Estimated by a model fitted to DFT

{"formula": "Pm-3m SrHg(110) on Amm2 KNbO3(100)", "xc": "ML-r2SCAN+rVV10", "remark": "this method failed a lab check: work of separation", "ideal work of separation [J m-2]": 1.11}
{"formula": "TiGa3(112)/HfMo2(100)", "xc": "ML-r2SCAN+rVV10", "ideal work of separation [J m-2]": 4.37}
{"formula": "SrPd2(111)/HfIr3(100)", "xc": "ML-r2SCAN+rVV10", "ideal work of separation [J m-2]": 2.99}
{"formula": "HfH2(112)/tetragonal ZrO2(001)", "xc": "ML-r2SCAN+rVV10", "remark": "this method failed a lab check: work of separation", "ideal work of separation [J m-2]": 1.94}
{"formula": "VB2(10-12)/Sr4As2O(001)", "xc": "ML-r2SCAN+rVV10", "remark": "this method failed a lab check: work of separation", "ideal work of separation [J m-2]": 1.55}
{"formula": "Re(10-11)/Ti6Ge5(110)", "xc": "ML-r2SCAN+rVV10", "ideal work of separation [J m-2]": 4.98}
{"formula": "Ba(110) on top of ZnTiO3(0001)", "xc": "ML-r2SCAN+rVV10", "remark": "this method failed a lab check: a work of adhesion's change between two substrates", "ideal work of separation [J m-2]": 1.76}
{"formula": "V3B4(001)/CuCrO2(1-102)", "xc": "ML-r2SCAN+rVV10", "remark": "this method failed a lab check: work of separation", "ideal work of separation [J m-2]": 2.54}
{"formula": "P42/mnm Ti2N(210) on P4/mbm Nb3B2(100)", "xc": "ML-r2SCAN+rVV10", "ideal work of separation [J m-2]": 4.27}
{"formula": "Fm-3m Au(110) on Im-3m W(100)", "xc": "ML-r2SCAN+rVV10", "ideal work of separation [J m-2]": 3.98}
{"formula": "TbZn(100)/Cu3Au(100)", "xc": "ML-r2SCAN+rVV10", "ideal work of separation [J m-2]": 3.16}
{"formula": "Ta(110)/cubic GeTe(100)", "xc": "ML-r2SCAN+rVV10", "remark": "this method failed a lab check: work of separation", "ideal work of separation [J m-2]": 3.05}
{"formula": "Fe3C(010)/MgB2(10-10)", "xc": "ML-r2SCAN+rVV10", "ideal work of separation [J m-2]": 5.14}
{"formula": "NiMnSb(111)/Nb3Se4(10-10)", "xc": "ML-r2SCAN+rVV10", "ideal work of separation [J m-2]": 1.76}
{"formula": "P21/m TaS3(10-2) on I4/mmm Ca4Sb2O(001)", "xc": "ML-r2SCAN+rVV10", "remark": "this method failed a lab check: work of separation", "ideal work of separation [J m-2]": 0.39}
{"formula": "BaNbO3(100)/CsF(100)", "xc": "ML-r2SCAN+rVV10", "remark": "this method failed a lab check: work of separation", "ideal work of separation [J m-2]": 1.69}
{"formula": "P-421c Pd4S(100) on Pm-3m RuAl(110)", "xc": "ML-r2SCAN+rVV10", "ideal work of separation [J m-2]": 3.72}
{"formula": "AlTi4N3(0001)/Ta3N5(001)", "xc": "ML-r2SCAN+rVV10", "remark": "this method failed a lab check: work of separation", "ideal work of separation [J m-2]": 4.83}
{"formula": "NaTmS2(10-14)/BaH2(100)", "xc": "ML-r2SCAN+rVV10", "ideal work of separation [J m-2]": 0.91}
{"formula": "P63/mmc MoTe2(0001) on I4/mcm CsN3(112)", "xc": "ML-r2SCAN+rVV10", "ideal work of separation [J m-2]": 0.23}
{"formula": "CoGa3(001)/MgSe2(100)", "xc": "ML-r2SCAN+rVV10", "remark": "this method failed a lab check: work of separation", "ideal work of separation [J m-2]": 1.97}
{"formula": "Co2MnAl(111)/Sr4As2O(110)", "xc": "ML-r2SCAN+rVV10", "remark": "this method failed a lab check: work of separation", "ideal work of separation [J m-2]": 1.36}
{"formula": "Bi3Se4(0001)/ZnAs(010)", "xc": "ML-r2SCAN+rVV10", "remark": "this method failed a lab check: work of separation", "ideal work of separation [J m-2]": 0.42}
{"formula": "rhombohedral Ga2O3(0001)/Sr4P2O(101)", "xc": "ML-r2SCAN+rVV10", "ideal work of separation [J m-2]": 2.08}
{"formula": "I-42d MgSiAs2(100) on I41/amd ThSiO4(110)", "xc": "ML-r2SCAN+rVV10", "ideal work of separation [J m-2]": 1.2}
{"formula": "Li(110) on top of polar orthorhombic hafnia-structured ZrO2(110)", "xc": "ML-r2SCAN+rVV10", "remark": "this method failed a lab check: a work of adhesion's change between two substrates", "ideal work of separation [J m-2]": 1.53}
{"formula": "Cu(100)/MnPd(001)", "xc": "ML-r2SCAN+rVV10", "ideal work of separation [J m-2]": 3.02}
{"formula": "Ta5N6(0001)/OsP2(010)", "xc": "ML-r2SCAN+rVV10", "remark": "this method failed a lab check: work of separation", "ideal work of separation [J m-2]": 2.91}
{"formula": "P4/mmm TaRu(101) on P6/mmm HfB2(10-11)", "xc": "ML-r2SCAN+rVV10", "ideal work of separation [J m-2]": 4.9}
{"formula": "Re(0001) on top of rock salt-structured TaN(001)", "xc": "ML-r2SCAN+rVV10", "remark": "this method has passed no lab check, and failed one on pairs that react", "ideal work of separation [J m-2]": 3.84}
{"formula": "PdGa(100)/Ca2Ge(001)", "xc": "ML-r2SCAN+rVV10", "remark": "this method failed a lab check: work of separation", "ideal work of separation [J m-2]": 1.77}
{"formula": "Pb(111) on top of diamond-structured C(111)", "xc": "ML-r2SCAN+rVV10", "remark": "this method failed its lab check", "ideal work of separation [J m-2]": 0.6}